Estimates for ideal, clean interfaces

1. film of V3S(110) on lanthanum monotelluride (100): surrogate r2SCAN+rVV10 ideal work of separation 1.4 J/m^2
2. film of tin(110) on titanium digermanide (001): surrogate r2SCAN+rVV10 ideal work of separation 1.5 J/m^2
3. potassium(110) bonded to B-terminated aluminium diboride-type zirconium diboride (0001): surrogate r2SCAN+rVV10 (remark: this method has passed no lab check, and failed one on pairs that react) ideal work of separation 2.1 J/m^2
4. film of copper antimony disulfide (001) on platinum(II) sulfide (110): surrogate r2SCAN+rVV10 ideal work of separation 1 J/m^2
5. P4/mbm Mo3B2(110) on Pa-3 PdAs2(110): surrogate r2SCAN+rVV10 ideal work of separation 3.6 J/m^2
6. film of silicon(100) on lithium bromide (100): surrogate r2SCAN+rVV10 ideal work of separation 0.4 J/m^2
7. film of HoHg(110) on indium phosphide (110): surrogate r2SCAN+rVV10 (remark: this method failed a lab check: work of separation) ideal work of separation 1.7 J/m^2
8. film of ThRh3(100) on vanadium aluminum carbide (0001): surrogate r2SCAN+rVV10 ideal work of separation 5.7 J/m^2
9. film of TiRe(100) on Ag3Sn(021): surrogate r2SCAN+rVV10 ideal work of separation 3.5 J/m^2
10. film of Ta5N6(0001) on silicon(100): surrogate r2SCAN+rVV10 (remark: this method failed a lab check: work of separation) ideal work of separation 2.5 J/m^2
11. copper(001) bonded to pseudobrookite-type tantalum(V) nitride (011): surrogate r2SCAN+rVV10 (remark: this method failed its lab check) ideal work of separation 1.5 J/m^2
12. nickel(111) bonded to C-terminated ζ-Fe2N-type ditungsten carbide (110): surrogate r2SCAN+rVV10 (remark: this method has passed no lab check, and failed one on pairs that react) ideal work of separation 3.5 J/m^2